Estimates, from a fitted model

Columns: ML-estimated Debye temperature Θ_D [K]; ML-estimated thermal conductivity [W/(m K)]; ML-estimated formation enthalpy [eV/atom]; ML-estimated volume per atom [Å³]; ML-estimated volume modulus [GPa]
KCa2Cl5: 237, 1.8, -2.62, 29, 20.9
Sr₀.₃₅Ca₀.₆₅Al₂Ge₂: 355, 4.5, -0.45, 22, 62
Ag₂AlY: 213, 24, -0.39, 19.5, 86
Hf2GaC: 393, 30, -0.85, 16.0, 161
Si₂Pd: 353, 29, -0.33, 15.4, 139
Co₃LaSi₂ (P6/mmm, #191): 499, 14, -0.61, 14.7, 145
Ti₀.₉₇Zr₀.₀₃NbTaN₃ (Fm-3m, #225): 649, 22, -1.43, 10.4, 311
TlTiCa₃: 220, 2.1, -0.25, 31, 33.3
YFe₁₀.₈Co₀.₂Sc: 399, 15, -0.09, 14.0, 120
BaGdCuTe₀.₇₅S₂.₂₅: 242, 1.1, -1.81, 25, 53
Pd₁₅S₁₅Ir₂: 268, 3.6, -0.37, 16.7, 126
TiHfCN₃: 502, 6.7, -1.27, 10.6, 198
HNbPN₃: 489, 8, -0.61, 11.5, 81
Cr₂Ho₂N₃: 444, 6.8, -1.24, 12.6, 174
RuCo₂AsVO₈: 413, 2.4, -1.60, 11.8, 96
SnAg₂Te₃: 144, 0.57, -0.15, 32, 36.0